# Neural-network predictions for known or invented materials

crystal & space group & system & method & remark & result \\
\hline
MgHgSe$_{2}$ (magnesium mercury selenide) & Cm & substitutional Pd on the Hg site & ML-r²SCAN+rVV10 with HSE06 band edges & further charges may be stable & trap level E$_{t}$ − E$_{v}$ (+/0) 0.37 eV \\
Ba$_{3}$Sr$_{9}$Bi$_{4}$I$_{4}$Cl$_{8}$ & P4/mmm & - & ML-DFT-HSE06 & - & estimated VBM–CBM gap 1.50 eV \\